Estimated by a model fitted to DFT

surrogate r²SCAN+rVV10 gives Ga₂AsP(112) [zincblende (110)] covered by LaInO₃(100) a work per unit area to separate the interface into two free surfaces of 1.4 J/m².

surrogate r²SCAN+rVV10 predicts that SrZn₂P₂(101̄1) covered by bcc W(110) (remark: this method failed a lab check: work of separation) has a work per unit area to separate the interface into two free surfaces of 2 J/m².

surrogate r²SCAN+rVV10 gives R-3m PtCoO2(0001) on Fd-3m LiGa(111) a work per unit area to separate the interface into two free surfaces of 4.1 J/m².

surrogate r²SCAN+rVV10 gives Fm-3m BaTe(100) on Pm-3m Sr3BiN(110) a work per unit area to separate the interface into two free surfaces of 0.5 J/m².

surrogate r²SCAN+rVV10 predicts that Fm-3m LaSe(100) on Fdd2 Ba3P4(100) (remark: this method failed a lab check: work of separation) has a work per unit area to separate the interface into two free surfaces of 0.8 J/m².

surrogate r²SCAN+rVV10 gives Mo₅Si₃(100) covered by Ru(101̄1) a work per unit area to separate the interface into two free surfaces of 5.2 J/m².

surrogate r²SCAN+rVV10 gives ZrSi₂(001) covered by NiAs(101̄0) a work per unit area to separate the interface into two free surfaces of 1.8 J/m².

surrogate r²SCAN+rVV10 predicts that BaHCl(001) covered by TiRu(111) (remark: this method failed a lab check: work of separation) has a work per unit area to separate the interface into two free surfaces of 0.8 J/m².

surrogate r²SCAN+rVV10 predicts that MgPd(100) covered by Nb₅B₆(010) has a work per unit area to separate the interface into two free surfaces of 4.9 J/m².

surrogate r²SCAN+rVV10 predicts that Ni₂In₃(101̄0) covered by CuTe(001) has a work per unit area to separate the interface into two free surfaces of 0.9 J/m².

surrogate r²SCAN+rVV10 gives Ca(001)/Al-terminated LiAlO₂(101) (γ-LiAlO2 structure) (remark: this method failed a lab check: a work of adhesion's change between two substrates) a reversible work per unit area to separate the interface into two free surfaces of 1.9 J/m².

surrogate r²SCAN+rVV10 gives PtCoO₂(112̄0) covered by In(001) a work per unit area to separate the interface into two free surfaces of 2.1 J/m².

surrogate r²SCAN+rVV10 predicts that BaO₂(110) covered by Ni₂Si(100) (remark: this method failed a lab check: work of separation) has a work per unit area to separate the interface into two free surfaces of 1.2 J/m².

surrogate r²SCAN+rVV10 predicts that MgAl₂O₄(100) covered by MoN(101̄0) (remark: this method failed a lab check: work of separation) has a work per unit area to separate the interface into two free surfaces of 2.8 J/m².

surrogate r²SCAN+rVV10 predicts that Rh(111) covered by PrCd(111) has a work per unit area to separate the interface into two free surfaces of 3.8 J/m².

surrogate r²SCAN+rVV10 gives LiI(110) covered by BaSe₃(100) a work per unit area to separate the interface into two free surfaces of 0.4 J/m².

surrogate r²SCAN+rVV10 predicts that Fd-3m LaNi2(100) on I4/mcm Co2B(211) has a work per unit area to separate the interface into two free surfaces of 3.6 J/m².

surrogate r²SCAN+rVV10 gives Ba₅Sb₄(201) covered by Cu₃Au(111) (remark: this method failed a lab check: work of separation) a work per unit area to separate the interface into two free surfaces of 1.5 J/m².

surrogate r²SCAN+rVV10 predicts that Bi₂Te₂S(0001) covered by hexagonal Co(0001) (remark: this method failed a lab check: work of separation) has a work per unit area to separate the interface into two free surfaces of 1 J/m².

surrogate r²SCAN+rVV10 predicts that Ti₉Se₂(010) covered by YB₄(001) has a work per unit area to separate the interface into two free surfaces of 3.6 J/m².

surrogate r²SCAN+rVV10 gives Sr₃SiO(001) covered by AlF₃(101̄4) a work per unit area to separate the interface into two free surfaces of 0.9 J/m².

surrogate r²SCAN+rVV10 predicts that RuP₂(010) covered by YCu₅(0001) (remark: this method failed a lab check: work of separation) has a work per unit area to separate the interface into two free surfaces of 3.2 J/m².

surrogate r²SCAN+rVV10 predicts that BP(111)B covered by Mg(0001) (remark: this method failed a lab check: work of separation) has a work per unit area to separate the interface into two free surfaces of 1.9 J/m².

surrogate r²SCAN+rVV10 predicts that RbH(100) covered by ZnGa₂O₄(100) has a work per unit area to separate the interface into two free surfaces of 1.4 J/m².